Please note that all values here are machine-learned estimates of the indicated method's results, not actual calculations or measurements. Some random noise has been added.

[ML-HSE06] The binding energy for SiGe (F-43m) with the Sb_Si substitutional defect sitting right next to interstitial B (remark: all defects neutral) is 0.6 eV.
For a complex of substitutional Ru on the Si site and the Ni interstitial at nearest-neighbour separation in silicon, the ML-HSE06 pair binding energy (neutral charge states, negative if unbound) is 1.3 eV.
Q: What is the ML-HSE06 total vacancy-dopant binding energy for the vacancy-dopant cluster Bi3BV in germanium (remark: all defects neutral)? A: 5.2 eV.
Applied to the 1NN complex of substitutional Au on the Ge site with vanadium at a site normally held by Si in SiGe, ordered as zinc blende (the real alloy is random), ML-HSE06 gives the defect-pair binding energy (all species neutral, positive for attraction) as about 1.25 eV.
ML-HSE06 | the Fe interstitial with a substitutional Al atom as its nearest neighbour in Ge | pairing energy (isolated neutral defects minus neutral pair, positive if bound) | 1.49 eV
[ML-HSE06] The complex binding energy (sum of the two neutral formation energies minus that of the neutral pair) for one Nb atom in an interstitial position paired with O on the Ge sublattice at nearest-neighbour distance in SiGe, ordered as zinc blende (the real alloy is random) is 2.27 eV.
The interstitial trapping energy (energy before capture minus energy after, neutral charge states throughout) obtained with ML-HSE06 for the complex formed when interstitial Cr joins a vacancy decorated with four B on adjacent substitutional sites in Ge (Fd-3m) is 3.7 eV.
Density functional theory with ML-HSE06 puts the sequential binding energy (energy with which the preformed neutral cluster holds one further neutral interstitial) for an extra Pd atom between lattice sites added to a single Al4V defect in Ge at about 3.3 eV.
